# Approximate values from a learned model for materials that may not exist (not calculations)

ML-r²SCAN+rVV10 with HSE06 band edges run on YSF (0001) [P6₃/mmc]/Ba₂ZrS₄ (001) [I4/mmm] heterostructure finished: hole barrier from YSF into Ba₂ZrS₄ = -0.69 eV
ML-r²SCAN+rVV10 with HSE06 band edges run on Al₄C₃ (0001) [R3̄m]/InSe (0001) [R3m] heterostructure, lattice match 2 finished: hole barrier from Al₄C₃ into InSe = 0.97 eV
ML-r²SCAN+rVV10 with HSE06 band edges run on Immm Na2PtO2(001) on Pnna GeAsSe(001) finished: hole barrier from Na₂PtO₂ into GeAsSe = 1.09 eV
ML-r²SCAN+rVV10 with HSE06 band edges run on PbI₂ (0001) [P6₃mc] [4H polytype]/SrTiO₃ (100) [Pm3̄m] heterostructure finished: hole barrier from PbI₂ into SrTiO₃ = 0.20 eV
ML-r²SCAN+rVV10 with HSE06 band edges run on Fm-3m LiCl(100) on P42/mnm SnO2(101) finished: hole barrier from LiCl into SnO₂ = 0.18 eV
ML-r²SCAN+rVV10 with HSE06 band edges run on PbF₂ (111) [Fm3̄m]/RbTbSe₂ (112̄0) [R3̄m] heterostructure, lattice match 4 (remark: 4f levels left out) finished: hole barrier from PbF₂ into RbTbSe₂ = -2.65 eV
ML-r²SCAN+rVV10 with HSE06 band edges run on RbO (011) [Immm]/Al₂O₃ (112̄3) [R3̄c] heterostructure finished: hole barrier from RbO into Al₂O₃ = 2.09 eV
ML-r²SCAN+rVV10 with HSE06 band edges run on NaLuS₂ (0001) [R3̄m]/AlInP₂ (100) [P4̄m2] [zincblende (110)] heterostructure finished: hole barrier from NaLuS₂ into AlInP₂ = 0.90 eV
ML-r²SCAN+rVV10 with HSE06 band edges run on P63mc AlN(11-20) on P63mc CdSe(10-10), fit 2 finished: hole barrier from AlN into CdSe = -1.28 eV
ML-r²SCAN+rVV10 with HSE06 band edges run on CaSe (100) [Fm3̄m]/InN (101̄0) [P6₃mc] heterostructure finished: hole barrier from CaSe into InN = 0.04 eV
ML-r²SCAN+rVV10 with HSE06 band edges run on R-3m Ca2PI(10-14) on C2/c Ba2ZnO3(010) finished: hole barrier from Ca₂PI into Ba₂ZnO₃ = 1.60 eV
ML-r²SCAN+rVV10 with HSE06 band edges run on I-43d Sc4C3(110) on F-43m InSb(110) finished: hole barrier from Sc₄C₃ into InSb = 0.56 eV